Calculated results with some random noise added

{"compound": "monoclinic HfO2", "system": "N_i interstitial beside an extra, interstitial N atom", "method": "approximate HSE06", "transition level above valence band (-1/-2) [eV]": 3.11}